compound	space group	case	functional	remark	result
Ti3SnPt12	No. 123	-	ML-DFT-r2SCAN	-	predicted band gap 0.00 eV
a-Sn67Te33	-	-	ML-r2SCAN+rVV10	a learned potential made the glass	formation energy per atom (E_form) 0.00 eV/atom
ScN	No. 216	scandium interstitial migration, ion charge: 3, path: the easiest	ML-HSE06 on a learned potential's paths	-	migration barrier Em 1.75 eV
Ca4Y2Fe9Sn15	No. 123	-	ML-DFT-r2SCAN	-	ΔHf -0.23 eV/atom
rhombohedral RbLuSe2(10-14)/tetragonal CaCrO4(110) heterostructure	-	-	ML-r2SCAN+rVV10 with HSE06 band edges	-	barrier height for holes going from RbLuSe2 to CaCrO4 3.22 eV
C(111) (diamond structure)–Pd(111) interface	-	-	ML-r2SCAN+rVV10	this method failed a lab check	interfacial cleavage energy 2.15 J m⁻²
amorphous HfO1.22N0.52/InAs stack	-	-	ML-r2SCAN with hybrid band edges	a learned potential made the glass; this method failed a lab check	conduction-band offset ΔEc (Hf1O1.22N0.52 minus InAs) 2.70 eV
interface of Si1−xGex (x = 0.625) with Al0.3125Ga0.6875As0.625P0.375 on Si0.3125Ge0.6875(001)	-	-	ML-HSE06 with spin–orbit coupling	this method failed a lab check	barrier height for electrons going from Si0.375Ge0.625 to Al0.3125Ga0.6875As0.625P0.375 0.23 eV
Mg3(BH4)3(BO3)	Cmc21	Mg migration by the vacancy mechanism, charge: 2, path: the easiest	ML-HSE06 on a learned potential's paths	-	migration barrier Em 1.05 eV
(1 0 0) La3AlCrSe7 surface	No. 4	from the bulk band edges	ML-DFT-HSE06	-	IP 4.42 eV
Sr5MgSe6	No. 12	-	ML-r2SCAN and r2SCAN+rVV10	-	clamped-ion dielectric permittivity ε(∞) 4.96
interface of Al0.625Ga0.375As0.8125P0.1875 with AlxGa1−xAs (x = 0.5625) on GaAs(110)	-	-	ML-HSE06 with spin–orbit coupling	this method failed a lab check	barrier height for holes going from Al0.625Ga0.375As0.8125P0.1875 to Al0.5625Ga0.4375As -0.10 eV
Mg2Sr(OH)6	No. 148	-	ML-r2SCAN+rVV10	-	electron effective mass 0.46 m_e
Ca2AsPtO6	No. 14	-	ML-DFT-r2SCAN	-	ΔHf -1.96 eV/atom
HfCoPtS4	No. 74	-	ML-DFT-r2SCAN	-	predicted band gap 0.00 eV
a-Si14Se86	-	-	ML-DFT-r2SCAN	a learned potential made the glass	εs 7.00
Na3Y2PuS6	No. 14	-	ML-DFT-r2SCAN	-	modulus of elasticity in shear 30.3 GPa
a-Mn63B28N9	-	-	ML-DFT-r2SCAN	a learned potential made the glass; the modulus is about 15% above a fully relaxed glass's	Young's modulus of elasticity 169 GPa
Be3Sb2P4	Cm	-	ML-r2SCAN+rVV10	-	predicted band gap 0.05 eV
RbAl3TlCu3O10	No. 147	-	ML-DFT-r2SCAN	-	effective mass of a hole (m*h) 7.7 m_e
CdGeAs2	No. 122	cadmium-site manganese (MnCd)	ML-DD-RSH-CAM	further charges may be stable	transition level ε(-/0) measured from the VBM 0.87 eV
Zn4P2ClF	I-42m	-	ML-r2SCAN+rVV10	-	predicted band gap 1.53 eV
K8SrMn4CuO13	Pbcn	neutral Mn vacancy, Mn-rich	ML-r2SCAN+U	-	ΔEf 5.64 eV
Sc3Ni2	No. 148	-	ML-DFT-r2SCAN	-	predicted band gap 0.00 eV
SrAg2F6	No. 15	-	ML-DFT-r2SCAN	-	predicted band gap 1.20 eV
Zn2MgW3O8	No. 212	-	ML-r2SCAN+U	-	effective mass of a hole (m*h) 5.4 m_e
Co20CuAl2B6	No. 225	-	ML-DFT-r2SCAN	-	ρ(300 K) 57 μΩ cm
Y3TiO6	C2/m	-	ML-r2SCAN, quasi-harmonic to first order	-	r²SCAN orientation-averaged coefficient of linear thermal expansion at 300 K 7.7 ppm/°C
HfO2(−111) (baddeleyite structure)–K(110) interface	-	-	ML-r2SCAN+rVV10 with HSE06 band edges	-	electron Schottky barrier 0.71 eV
cubic perovskite RbNbO3	-	-	ML-DFT-r2SCAN	-	ΔHf -2.70 eV/atom
film of PtSn2 on AlAs(001)	-	-	ML-DFT-r2SCAN	-	areal energy density of the interface 0.79 J m⁻²
(1 1 0) Co6Sn2B surface	No. 225	-	ML-DFT-r2SCAN	-	electron work function 4.43 eV